Estimates, from a fitted model

For each compound: ML-estimated energy gap [eV]; ML-estimated volume per atom V₀ [Å³]; ML-estimated bulk modulus [GPa]; ML-estimated Debye temperature θ_D [K]
TlBi0.25Sb0.75Te2 0.16, 33, 35.4, 162
CdSe0.63S0.37 1.91, 27, 56, 194
K4IrPtBr12 1.50, 31, 14.3, 126
NaNb2AsS10 1.75, 23, 24.1, 241
Ba2DyRu0.04Sb0.96O6 2.94, 14.9, 150, 452
Na3InO3 3.15, 14.9, 58, 375
EuCuSbS3 1.44, 23, 43.0, 234
Ba0.1Eu0.9O (space group Fm-3m) 1.21, 17.5, 102, 334